PdCu2Au (I4/mmm) | ML-r2SCAN meta-GGA | plasma frequency ωp 6.86 eV
Pd5SnSb (P4/mmm) | ML-r2SCAN meta-GGA | plasma frequency ωp 4.53 eV
Ti₅CuB₃ (P6₃/mcm) | ML-r2SCAN meta-GGA | plasma frequency ωp 2.77 eV
Y3HfZr2N6 (C2/m) | ML-r2SCAN meta-GGA | plasma frequency ωp 5.73 eV
Ag₄GaSn (F4̄3m) | ML-r2SCAN meta-GGA | plasma frequency ωp 6.33 eV
Y₅Sc₁₅BeCu₃Ir₁₆ (P4/mmm) | ML-r2SCAN meta-GGA | plasma frequency ωp 3.45 eV
NiAuMn₂ (P4/mmm) | ML-r2SCAN meta-GGA | plasma frequency ωp 5.43 eV
Nb₁₅Ga₂Ge₃Rh₂₀ (I4mm) | ML-r2SCAN meta-GGA | plasma frequency ωp 2.94 eV
Zr₃Ga₄ (I4/mmm) | ML-r2SCAN meta-GGA | plasma frequency ωp 4.04 eV
Sc6Ag2MoAu4CO5 (Pm) | ML-r2SCAN, from the Fermi surface | average unscreened plasma frequency 2.95 eV
Ba₄RuIn₃ (Pmm2) | ML-r2SCAN meta-GGA | plasma frequency ωp 2.14 eV
ScZrRu₂Ge₂C (Cm) | ML-r2SCAN meta-GGA | plasma frequency ωp 3.24 eV
BaCaSbPd₃ (P4/mmm) | ML-r2SCAN meta-GGA | plasma frequency ωp 3.57 eV
Co₃Cu₂PdW₆ (R3) | ML-r2SCAN meta-GGA | plasma frequency ωp 2.53 eV
Dy4Sc3Ga2Ni5 (P2/m) | ML-r2SCAN meta-GGA | plasma frequency ωp 2.40 eV
Nb₂SnSe₆ (C2/m) | ML-r2SCAN+rVV10, from the Fermi surface | average unscreened plasma frequency 2.14 eV
AgRhSnS₃ (Cmcm) | ML-r2SCAN meta-GGA | plasma frequency ωp 0.84 eV
CaHf₄Mg₄V₂Zn₉ (P4/mmm) | ML-r2SCAN meta-GGA | plasma frequency ωp 2.64 eV
MgIn₆Pd (P4/mmm) | ML-r2SCAN meta-GGA | plasma frequency ωp 7.15 eV
InGa2Al (Pmmn) | ML-r2SCAN meta-GGA | plasma frequency ωp 8.71 eV
Y₈NSb₃Se₃ (R3̄m) | ML-r2SCAN meta-GGA | plasma frequency ωp 2.38 eV
Si₂Sn₄Pd₂Rh (R3̄c) | ML-r2SCAN meta-GGA | plasma frequency ωp 4.85 eV
Tb₇HfTi₂Nb₂S₂₀ (P1) | ML-r2SCAN+rVV10, from the Fermi surface | average unscreened plasma frequency 0.63 eV
Ca₆In₂MoN₃ (C2/m) | ML-r2SCAN+rVV10 | plasma frequency ωp 2.58 eV
Sc2Mg6N (P-3m1) | ML-r2SCAN meta-GGA | plasma frequency ωp 4.20 eV
YMg4Rh2 (P42/mnm) | ML-r2SCAN meta-GGA | plasma frequency ωp 4.22 eV
Ba3Sr3Al6Cu2 (C2/m) | ML-r2SCAN meta-GGA | plasma frequency ωp 2.18 eV
Sc₁₆Al₄Ga₃AuC₈ (P6̄m2) | ML-r2SCAN meta-GGA | plasma frequency ωp 2.96 eV
LaZr2RhPt2Zn3 (Imma) | ML-r2SCAN meta-GGA | plasma frequency ωp 3.17 eV
La₅Sb₃Br (P6₃/mcm) | ML-r2SCAN+rVV10 | plasma frequency ωp 2.21 eV
HfRhPdGa (I4̄m2) | ML-r2SCAN meta-GGA | plasma frequency ωp 1.95 eV
Hf₃Ge₂P (C2/m) | ML-r2SCAN meta-GGA | plasma frequency ωp 3.72 eV